Rough figures, taken from calculations and perturbed at random

| Formula | Symmetry | System | Functional | Remark | Complex binding energy for E<sub>F</sub> at the CBM (> 0 is attractive) [eV] |
|---|---|---|---|---|---|
| monoclinic HfO<sub>2</sub> | P2<sub>1</sub>/c | La<sub>Hf</sub>-S<sub>O</sub> pair | approximate hybrid DFT (HSE06) | a level of La_Hf–S_O may be missing | 0.19 |